Surrogate-model predictions

Task: estimate the ML-r2SCAN result for interstitial vanadium diffusion in hexagonal SiC in P6_3mc (4H, q = 0).
Answer: migration barrier 2.68 eV

Task: estimate the surrogate HSE06 result for the first-neighbour pair formed by an interstitial Cr atom and one Nb atom in place of a host Hf atom in o-HfO2 in Pca21 (remark: shallow levels aren't counted).
Answer: position of the +4/+3 level above the VBM 1.82 eV

Q: What does ML-HSE06 give for a vacancy of Zr next to interstitial N in monoclinic ZrO2 (remark: shallow levels aren't counted)?
A: The location of ε(+3/+1) above the valence band edge is 0.98 eV.

Q: What does surrogate HSE06 give for the first-neighbour pair formed by a single Al vacancy and an interstitial Cr atom in theta-Al2O3 (remark: shallow levels aren't counted)?
A: The ε(+1/0) referenced to the valence band edge is 1.4 eV.